orthorhombic calcium cadmium selenide CaCd2Se3 in No. 44 | ML-r2SCAN | average electron effective mass: 0.205 mₑ
C4H14Br2O10Te2V2 in C2/c | ML-r2SCAN+U+rVV10 | average electron effective mass: 14.5 mₑ
Be6H6C3S2O2 in P-1 | ML-r2SCAN+rVV10 | average electron effective mass: 1.45 mₑ
Ba7LiEu2YBr16Cl6 in P-1 | ML-r2SCAN+rVV10 | average electron effective mass: 1.65 mₑ
monoclinic gallium plutonium chloride GaPuCl4 in No. 15 | ML-r2SCAN+rVV10 | average electron effective mass: 22.9 mₑ
monoclinic Cs2C2O4 in No. 14 | ML-r2SCAN | average electron effective mass: 4.5 mₑ
Sr2AlTaO6 in Pm | ML-r2SCAN | average electron effective mass: 0.99 mₑ
BaSiSeO6 in P312 | ML-HSE06 with spin-orbit coupling where it matters, over all directions | average electron effective mass: 0.67 mₑ
TlZnAlF6 in Imma | ML-r2SCAN | average electron effective mass: 1.29 mₑ
monoclinic HfMgCuSnH4O8 in No. 6 | ML-r2SCAN+rVV10 | average electron effective mass: 10.6 mₑ
CuCa2V3(PO4)6 in P1 | ML-r2SCAN+U | average electron effective mass: 21.2 mₑ
monoclinic Cs2GeO3 in No. 12 | ML-r2SCAN | average electron effective mass: 0.42 mₑ
monoclinic vanadium magnesium aluminum fluoride VMgAlF6 in No. 9 | ML-r2SCAN+U | average electron effective mass: 1.53 mₑ
HfSc9In3Ge2N16 in P-1 | ML-r2SCAN | average electron effective mass: 0.67 mₑ
monoclinic bismuth copper oxide Bi2Cu2O5 in No. 12 | ML-r2SCAN+rVV10 | average electron effective mass: 2.9 mₑ
tetragonal KBa4GeSe4 in No. 111 | ML-r2SCAN | average electron effective mass: 0.79 mₑ
tetragonal nickel gallium oxide NiGa2O4 in No. 91 | ML-r2SCAN | average electron effective mass: 0.29 mₑ
cubic calcium cobalt titanium oxide CaCo3Ti4O12 in No. 204 | ML-r2SCAN+U | average electron effective mass: 0.95 mₑ
orthorhombic BPSe4 in No. 16 | ML-r2SCAN+rVV10 | average electron effective mass: 1.23 mₑ
Sr2CaH6 in P-62m | ML-r2SCAN | average electron effective mass: 0.83 mₑ
triclinic AsOC3F2 in No. 2 | ML-r2SCAN+rVV10 | average electron effective mass: 2.27 mₑ
triclinic Cs-Na-Mn-Sn compound Cs3Na2Mn3Sn8 in No. 2 | ML-r2SCAN | average electron effective mass: 1.33 mₑ
cubic C15H21BrO in No. 215 | ML-r2SCAN | average electron effective mass: 5.3 mₑ
monoclinic C5H11NO2S in No. 15 | ML-r2SCAN+rVV10 | average electron effective mass: 2.9 mₑ
trigonal CaP2O6N2H6 in No. 147 | ML-HSE06 with spin-orbit coupling where it matters, over all directions | average electron effective mass: 0.53 mₑ
NaNdTe4 in P4/nbm | ML-r2SCAN+rVV10 | average electron effective mass: 0.48 mₑ
monoclinic Li2NiGeO4 in No. 7 | ML-r2SCAN+U | average electron effective mass: 0.63 mₑ
trigonal yttrium silver sulfide YAgS2 in No. 156 | ML-r2SCAN | average electron effective mass: 0.91 mₑ
rhombohedral ordered RbMg0.5Zn0.5Cl3 in No. 166 | ML-r2SCAN+rVV10 | average electron effective mass: 0.46 mₑ
triclinic Ge12AsNCl8O2F6 in No. 2 | ML-r2SCAN+rVV10 | average electron effective mass: 1.85 mₑ
rhombohedral MgFe2GeO6 in No. 146 | ML-r2SCAN+U | average electron effective mass: 7.7 mₑ
rhombohedral Rb3Y2PuIn3Se2S9 in No. 166 | ML-r2SCAN+rVV10 | average electron effective mass: 7.5 mₑ